Estimated by a model fitted to DFT

At the estimated r2SCAN+rVV10 level, Ag(001) on ZrC(110) (rock salt structure) (remark: this method has passed no lab check, and failed one on pairs that react) shows a work of separation of 2.26 J/m².

At the estimated r2SCAN+rVV10 level, Pm-3n Mo3Si(100) on P-4m2 Si3Ge(110) [diamond structure (100)] (remark: this method failed a lab check: work of separation) shows a work of separation of 3.93 J/m².

According to estimated r2SCAN+rVV10, monoclinic Ni3Sn4(001) grown on cubic PbS(110) (remark: this method failed a lab check: work of separation) has a work of separation of 1.07 J/m².

At the estimated r2SCAN+rVV10 level, hexagonal Tm(10-11) grown on D0a Cu3Al(021) shows a work of separation of 3.05 J/m².

At the estimated r2SCAN+rVV10 level, cubic ScPd3(111) grown on face-centered cubic Rh(111) shows a work of separation of 3.97 J/m².

At the estimated r2SCAN+rVV10 level, Fm-3m VN(100) on P21212 Pd7Se4(100) shows a work of separation of 1.6 J/m².

At the estimated r2SCAN+rVV10 level, tetragonal Ir3Si(110) grown on α-Th(111) shows a work of separation of 5.12 J/m².

At the estimated r2SCAN+rVV10 level, tetragonal MnAl(201) grown on rhombohedral Bi2Te3(0001) (remark: this method failed a lab check: work of separation) shows a work of separation of 1.2 J/m².

At the estimated r2SCAN+rVV10 level, tetragonal Nb3B2(100) grown on cubic HfRu(110) shows a work of separation of 4.49 J/m².

At the estimated r2SCAN+rVV10 level, cubic YZn(111) grown on tetragonal FeGa3(111) (remark: this method failed a lab check: work of separation) shows a work of separation of 2.73 J/m².

According to estimated r2SCAN+rVV10, cubic HoTl(110) grown on face-centered cubic Ni(110) has a work of separation of 3.46 J/m².

At the estimated r2SCAN+rVV10 level, NiAl(110) in contact with TaN-terminated ε-TaN-structured TaN(0001) (remark: this method has passed no lab check, and failed one on pairs that react) shows a work of separation of 2.24 J/m².